Output of a DFT surrogate (not calculations)

- P212121 Ag2GeO3(011) on Fm-3m CaSe(100): ML-r²SCAN+rVV10 (remark: this method failed a lab check) work of interfacial separation 1.3 J m-2
- Mg₂W₅SiB₂ in P4/mbm, (311) surface: ML-r²SCAN E_vac − EF 4.3 eV
- Rb₂ScInO₄ in P-3m1, neutral oxygen vacancy, O-rich limit: ML-r²SCAN formation enthalpy 5.2 eV
- CoTe (cobalt(II) telluride) in P6₃/mmc: ML-r²SCAN+rVV10 (remark: without LO-TO splitting) highest phonon wavenumber at q = 0 (without LO–TO splitting) 198 1/cm
- Ge₇P₁₆S₇ in Pm, (100) surface: ML-r²SCAN+rVV10 surface energy per unit area 0.2 J m-2
- Sr₃In₁₂Sb₃P₁₁ in P-4m2: ML-HSE estimated band gap 0.7 eV
- NaYbF₄ in R-3m: ML-HSE estimated band gap 6.5 eV
- Ni₃RuSb₃ in P6₃/mmc: ML-r²SCAN+rVV10 estimated band gap 0.0 eV